Estimated by a model fitted to DFT

Si on Al's site next to Si on Al's site in theta-Al2O3 in C2/m was studied in ML-predicted HSE06 (remark: shallow levels aren't counted), where its ε(2+/0) − E<sub>v</sub> equals 5.46 eV.
Within ML-estimated HSE06, the V<sub>Hf</sub>–Al<sub>Hf</sub> pair in ferroelectric orthorhombic hafnium oxide is found to have an E<sub>b</sub> (energy released on pairing) for (Al<sub>Hf</sub>-V<sub>Hf</sub>)′ from Al<sub>Hf</sub>′ + V<sub>Hf</sub><sup>×</sup> of 0.91 eV.
Within ML-predicted HSE06, the K<sub>i</sub>–C<sub>O</sub> pair in baddeleyite (zirconia) is found to have an E<sub>b</sub> (energy released on pairing) for neutral pair from neutral constituents of 2.63 eV.